Formula; Method; Remark; Valence band lineup (first layer measured from the second layer) [eV]
PbHf0.25Sn0.75O3/SrHf0.75Ti0.25O3 heterostructure grown on PrScO3(001); an ML model of a dielectric-dependent hybrid + spin-orbit coupling; this method failed a lab check; 0.85
Ba0.5Pb0.5ZrO3/BaZrO3 heterostructure grown on SrHfO3(001); an ML model of a dielectric-dependent hybrid + spin-orbit coupling; this method failed a lab check; 0.91
BaTiO3/Sr0.5Pb0.5Sn0.75Ti0.25O3 heterostructure grown on SrZrO3(001); an ML model of a dielectric-dependent hybrid + spin-orbit coupling; this method failed a lab check; -0.19
SrZrO3/AgNbO3 heterostructure grown on NaSbO3(001); an ML model of a dielectric-dependent hybrid + spin-orbit coupling; this method failed a lab check; -1.33
β-Al1.25In0.5Ga0.25O3/β-Al0.5In0.25Ga1.25O3 on β-AlIn0.25Ga0.75O3(001); an ML model of a dielectric-dependent hybrid + spin-orbit coupling; this method failed a lab check; -0.17
BaSnO3/Ba0.5Ca0.5Zr0.25Hf0.75O3 heterostructure grown on BaHf0.75Ti0.25O3(001); an ML model of a dielectric-dependent hybrid + spin-orbit coupling; this method failed a lab check; -0.04
SrZr0.5Sn0.5O3/SrZr0.5Ge0.5O3 heterostructure grown on Sr0.5Pb0.5HfO3(001); an ML model of a dielectric-dependent hybrid + spin-orbit coupling; this method failed a lab check; -0.33
β-(In0.125Ga0.875)2O3/β-Al0.5In0.5GaO3 heterostructure grown on β-Al0.75In0.25GaO3(001); an ML model of a dielectric-dependent hybrid + spin-orbit coupling; this method failed a lab check; -0.23
KNbO3/BaSnO3 on La0.5Y0.5ScO3(001); an ML model of a dielectric-dependent hybrid + spin-orbit coupling; this method failed a lab check; 0.61
β-(Al0.75In0.25)2O3/β-Ga2O3 heterostructure grown on β-Al0.25Ga1.75O3(−201); an ML model of a dielectric-dependent hybrid + spin-orbit coupling; this method failed a lab check; -0.03
Sr0.5Pb0.5Zr0.75Ti0.25O3/K0.5Na0.5Ta0.75Nb0.25O3 heterostructure grown on Ba0.5Ca0.5Hf0.5Ti0.5O3(001); an ML model of a dielectric-dependent hybrid + spin-orbit coupling; this method failed a lab check; 0.96
AgNbO3/Ca0.5Pb0.5SnO3 on KTa0.25Nb0.75O3(001); an ML model of a dielectric-dependent hybrid + spin-orbit coupling; this method failed a lab check; 0.00